Machine-learning estimates, not calculations

Q: What does estimated r2SCAN+rVV10 give for ScS (100) grown on ThOTe (001) (remark: this method failed a lab check: work of separation)?
A: The work of interfacial separation is 0.48 J/m2.

Task: estimate the estimated r2SCAN+rVV10 result for I41md TaAs(101) on R-3m LiPb(01-12).
Answer: work of interfacial separation 1.51 J/m2

Q: What does estimated r2SCAN+rVV10 give for CoGe₂ (110) grown on NbP (101)?
A: The work of interfacial separation is 3.22 J/m2.

Q: What does estimated r2SCAN+rVV10 give for Rb₂PtS₂ (001) grown on AgTaF₆ (001)?
A: The work of interfacial separation is 0.97 J/m2.

Task: estimate the estimated r2SCAN+rVV10 result for Hf (0001) grown on TiGe₂ (111).
Answer: work of interfacial separation 3.45 J/m2

Q: What does estimated r2SCAN+rVV10 give for NbRu (101) grown on TaS₂ (0001)?
A: The work of interfacial separation is 2.47 J/m2.

Task: estimate the estimated r2SCAN+rVV10 result for YGe₃ (010) grown on Tm (101̄0).
Answer: work of interfacial separation 3.28 J/m2

Q: What does estimated r2SCAN+rVV10 give for MoSi₂ (001) grown on C-type Pr₂O₃ (110) (remark: this method failed a lab check: work of separation)?
A: The work of interfacial separation is 1.67 J/m2.

Q: What does estimated r2SCAN+rVV10 give for Cmcm FeAl6(001) on R-3m KLaO2(0001) (remark: this method failed a lab check: work of separation)?
A: The work of interfacial separation is 0.37 J/m2.

Task: estimate the estimated r2SCAN+rVV10 result for Pbcn W2C(010) on R-3m TlBiTe2(0001) (remark: this method failed a lab check: work of separation).
Answer: work of interfacial separation 1.42 J/m2

Task: estimate the estimated r2SCAN+rVV10 result for Mo₃B₂ (110) grown on TiSi₂ (021) (Cmcm).
Answer: work of interfacial separation 4.33 J/m2

Q: What does estimated r2SCAN+rVV10 give for ZrAl₃ (001) grown on RuAl (100)?
A: The work of interfacial separation is 6.03 J/m2.

Q: What does estimated r2SCAN+rVV10 give for KNbO₃ (100) grown on InGaO₃ (0001)?
A: The work of interfacial separation is 1.62 J/m2.

Q: What does estimated r2SCAN+rVV10 give for Ca₃Ti₂O₇ (100) grown on NaYS₂ (101̄4)?
A: The work of interfacial separation is 1.53 J/m2.

Task: estimate the estimated r2SCAN+rVV10 result for Fd-3m LaNi2(100) on Ia-3 Lu2O3(100) (remark: this method failed a lab check: work of separation).
Answer: work of interfacial separation 2.19 J/m2

Task: estimate the estimated r2SCAN+rVV10 result for HoTl (100) grown on CaMoO₄ (101) (remark: this method failed a lab check: work of separation).
Answer: work of interfacial separation 2.12 J/m2

Task: estimate the estimated r2SCAN+rVV10 result for P4/nmm ZrSiS(001) on P21/m TiS3(001) (remark: this method failed a lab check: work of separation).
Answer: work of interfacial separation 0.32 J/m2

Q: What does estimated r2SCAN+rVV10 give for Pt (111) grown on Nb₃Te (111)?
A: The work of interfacial separation is 4.98 J/m2.

Q: What does estimated r2SCAN+rVV10 give for CsCl (110) grown on AuBr (001)?
A: The work of interfacial separation is 0.2 J/m2.

Task: estimate the estimated r2SCAN+rVV10 result for Zr₃AlN (001) grown on Pt₂B (101̄0).
Answer: work of interfacial separation 4.01 J/m2

Task: estimate the estimated r2SCAN+rVV10 result for TiCoSb (110) grown on NaBr (110).
Answer: work of interfacial separation 1.06 J/m2

Task: estimate the estimated r2SCAN+rVV10 result for Rh (110) grown on HfSiO₄ (101) (remark: this method failed a lab check: work of separation).
Answer: work of interfacial separation 1.68 J/m2

Q: What does estimated r2SCAN+rVV10 give for Pm-3n V3Si(100) on F-43m BeS(100) (remark: this method failed a lab check: work of separation)?
A: The work of interfacial separation is 2.27 J/m2.

Task: estimate the estimated r2SCAN+rVV10 result for YScO₃ (001) grown on TlBiS₂ (101̄4).
Answer: work of interfacial separation 0.99 J/m2

Q: What does estimated r2SCAN+rVV10 give for ZrRh₃ (110) grown on TiRu (110)?
A: The work of interfacial separation is 4.9 J/m2.

Q: What does estimated r2SCAN+rVV10 give for SrSn (010) grown on Nb₂C (201)?
A: The work of interfacial separation is 1.61 J/m2.

Task: estimate the estimated r2SCAN+rVV10 result for P213 CoSi(110) on R-3m PtCoO2(01-12).
Answer: work of interfacial separation 2.48 J/m2

Task: estimate the estimated r2SCAN+rVV10 result for Hf₅Te₄ (100) grown on NiSb₂ (010).
Answer: work of interfacial separation 1.22 J/m2

Q: What does estimated r2SCAN+rVV10 give for I4/mcm Mo5Si3(110) on Fm-3m NbC(100)?
A: The work of interfacial separation is 2.75 J/m2.

Q: What does estimated r2SCAN+rVV10 give for P63/mmc Os(10-10) on R-3m Ti5Al2C3(0001)?
A: The work of interfacial separation is 5.74 J/m2.

Task: estimate the estimated r2SCAN+rVV10 result for TaS₂ (0001) grown on PrScO₃ (001) (remark: this method failed a lab check: work of separation).
Answer: work of interfacial separation 0.97 J/m2

Q: What does estimated r2SCAN+rVV10 give for AuSn₄ (110) grown on Al (111)?
A: The work of interfacial separation is 1.34 J/m2.